crystal, space group, method, result
barium lanthanum selenide (BaLa2Se4), #62, ML-r²SCAN+rVV10 and r²SCAN, polaron effective mass m*p (electron) 0.83 m_e
strontium zirconium nitride (SrZrN2), #166, ML-r²SCAN, C11 323 GPa